Machine-learning estimates, not calculations

I41md TaAs(101) on Fm-3m KBr(110) was studied in ML-predicted r2SCAN+rVV10 (remark: this method failed a lab check: work of separation), where its work of separation equals 0.4 J/m².
I41/amd Mo2N(001) on P42/mmc PtS(101) was studied in ML-predicted r2SCAN+rVV10 (remark: this method failed a lab check: work of separation), where its work of separation equals 2.6 J/m².
Within ML-predicted r2SCAN+rVV10, rhombohedral RbHoSe2(10-14) with a cubic ScPt(110) overlayer (remark: this method failed a lab check: work of separation) is found to have a work of separation of 1.1 J/m².
Within ML-predicted r2SCAN+rVV10, cubic LaCd(100) with an orthorhombic PtGe2(110) overlayer is found to have a work of separation of 3 J/m².
cubic NbN(100) with a cubic FeNi3(100) overlayer was studied in ML-predicted r2SCAN+rVV10, where its work of separation equals 3 J/m².
Pm-3m VTc(110) on Im-3m Na(100) was studied in ML-predicted r2SCAN+rVV10, where its work of separation equals 1.3 J/m².
Within ML-predicted r2SCAN+rVV10, cubic Mo3Ge(100) with an α-Po(100) overlayer is found to have a work of separation of 2.4 J/m².
Within ML-predicted r2SCAN+rVV10, tetragonal Cr5B3(112) with a tetragonal Ta2Si(101) overlayer is found to have a work of separation of 5.2 J/m².
tetragonal TiAl(110) with a cubic LaSb(100) overlayer was studied in ML-predicted r2SCAN+rVV10, where its work of separation equals 1.5 J/m².
Within ML-predicted r2SCAN+rVV10, cubic ZrRu(111) with a bcc Cr(100) overlayer is found to have a work of separation of 3.7 J/m².
cubic CeO2(110) with an orthorhombic CaBr2(110) overlayer was studied in ML-predicted r2SCAN+rVV10, where its work of separation equals 0.3 J/m².
Within ML-predicted r2SCAN+rVV10, cubic Ca3SnO(100) with a rock-salt MgO(100) overlayer is found to have a work of separation of 0.4 J/m².
rhombohedral Bi2Se3(0001) with a hexagonal TaSi2(0001) overlayer was studied in ML-predicted r2SCAN+rVV10 (remark: this method failed a lab check: work of separation), where its work of separation equals 0.9 J/m².
tetragonal AlGaAs2(112) [zincblende (110)] with a L21 Co2FeAl(110) overlayer was studied in ML-predicted r2SCAN+rVV10 (remark: this method failed a lab check: work of separation), where its work of separation equals 2.3 J/m².
rhombohedral RbNdS2(10-11) with an orthorhombic NiSi(011) overlayer was studied in ML-predicted r2SCAN+rVV10 (remark: this method failed a lab check: work of separation), where its work of separation equals 0.9 J/m².
Within ML-predicted r2SCAN+rVV10, Pnma CaTiO3(010) on P-3m1 CaI2(0001) is found to have a work of separation of 0.3 J/m².
body-centered tetragonal In(110) with a fluorite-type PtIn2(111) overlayer was studied in ML-predicted r2SCAN+rVV10, where its work of separation equals 1.3 J/m².
Within ML-predicted r2SCAN+rVV10, rhombohedral Pt2Te3(0001) with an orthorhombic PtSi(011) overlayer is found to have a work of separation of 1 J/m².
Within ML-predicted r2SCAN+rVV10, trigonal Ti2O(10-10) with an α2-Ti3Al(0001) overlayer is found to have a work of separation of 4.7 J/m².
α-Ti3SiC2(0001) with a D03 Fe3Si(111) overlayer was studied in ML-predicted r2SCAN+rVV10, where its work of separation equals 4.9 J/m².
Within ML-predicted r2SCAN+rVV10, trigonal SrMg2As2(10-11) with a β-Mo2N(101) overlayer (remark: this method failed a lab check: work of separation) is found to have a work of separation of 1.9 J/m².
cubic GaN(110) with a perovskite YScO3(001) overlayer was studied in ML-predicted r2SCAN+rVV10, where its work of separation equals 2.5 J/m².
Within ML-predicted r2SCAN+rVV10, Pm-3n Mo3Ga(100) on R-3m Ba3Nb2O8(01-12) (remark: this method failed a lab check: work of separation) is found to have a work of separation of 1.2 J/m².
Within ML-predicted r2SCAN+rVV10, tetragonal TaAs(103) with a cubic Ca(111) overlayer is found to have a work of separation of 2.1 J/m².
Within ML-predicted r2SCAN+rVV10, rhombohedral RbYS2(0001) with a rhombohedral CuAlO2(01-12) overlayer is found to have a work of separation of 0.3 J/m².
Within ML-predicted r2SCAN+rVV10, the Nb-terminated Nb2AlC(0001)–Ce(111) interface (remark: this method has passed no lab check, and failed one on pairs that react) is found to have a work of separation of 3.4 J/m².
hexagonal ZnO(11-20) with an orthorhombic RbO(011) overlayer was studied in ML-predicted r2SCAN+rVV10, where its work of separation equals 0.4 J/m².
cubic CaO(100) with a tetragonal MnIr(110) overlayer was studied in ML-predicted r2SCAN+rVV10 (remark: this method failed a lab check: work of separation), where its work of separation equals 1.3 J/m².
α-SrTa2O6(100) with a hexagonal Si3N4(10-10) overlayer was studied in ML-predicted r2SCAN+rVV10, where its work of separation equals 1.9 J/m².
Pm-3n Nb3Te(111) on P-3m1 Ni2In3(0001) was studied in ML-predicted r2SCAN+rVV10, where its work of separation equals 3.4 J/m².
Within ML-predicted r2SCAN+rVV10, P21/c MoO2(10-1) on R32 Ni3S2(21-31) is found to have a work of separation of 0.4 J/m².
Within ML-predicted r2SCAN+rVV10, P6222 TaGe2(10-10) on R-3c Ni3C(01-12) is found to have a work of separation of 4 J/m².